Every entry in this file is a machine-learned estimate of what the listed functional would return, not a calculated or measured result. Some random noise has been added.

This section concerns Ni incorporated on the Zn sublattice next to a S self-interstitial in zinc-blende ZnS, whose binding energy (positive if they attract) (between neutral defects) in surrogate HSE06 is about 2.69 eV.
For the complex formed by Bi replacing O and a Mo interstitial defect in beta-gallium oxide (C2/m, no. 12), the surrogate HSE06 binding energy (positive if they attract) (between neutral defects) is 1.85 eV.
Modelling a substitutional phosphorus impurity at the oxygen site complexed with a substitutional silicon impurity at the beryllium site in wurtzite BeO with surrogate HSE06, one finds that the binding energy for neutral pair from neutral constituents (energy cost of separating the pair) is 6.0 eV.
If you need the separation energy per unit area (after relaxation, impurity kept on the side that minimizes the energy) for the In (101)-on-Sr-ended cubic perovskite-type SrMoO3 (001) interface carrying O impurities at 1.1e15 cm⁻² (remark: this method has passed no lab check, and failed one on pairs that react), surrogate r2SCAN+rVV10 gives 1.65 J/m².
The entry for a single Se atom replacing Si at the junction of Co (hcp) and SiGe (110) (remark: an idealized interface) records the surrogate r2SCAN interface segregation energy (referenced to the dopant inside the semiconductor, negative if the best interface site attracts it) as about -1.93 eV.
Next is substitutional niobium on the magnesium site complexed with carbon in an interstitial position in magnesium oxide MgO, where surrogate HSE06 puts the Eb (positive means attraction) for neutral defects at 5.5 eV.
The bulk-to-interface segregation energy that surrogate r2SCAN assigns to substitutional Be at an interface site in the RhSn (relaxed from COD 1538742)/Si (111) stack (remark: an idealized interface) is -2.1 eV.
Note on the nearest-neighbour configuration of a single Se vacancy and Zr occupying one Mo site in single-layer MoSe2: pair binding energy (energy of the isolated neutral defects minus that of the neutral pair) with surrogate HSE06 is 1.7 eV.
Note on the (Bi_Te + S_Te) complex in TeZn: binding energy (> 0 is attractive) for neutral defects with surrogate HSE06 is 0.1 eV.
In this work, the interfacial work of separation for the Sb (0001)/ruthenium diboride-type RuB2 (110) junction incorporating 2.25 ML of F (remark: not checked against measurements) at the surrogate r2SCAN level is 0.20 J/m².
Turning to lithium at an interstitial site adjacent to sodium at an interstitial site in 2H-tungsten diselenide (P6<sub>3</sub>/mmc, No. 194), the surrogate HSE06 E<sub>b</sub> (isolated defects minus complex) for neutral pair from neutral constituents amounts to 0.6 eV.
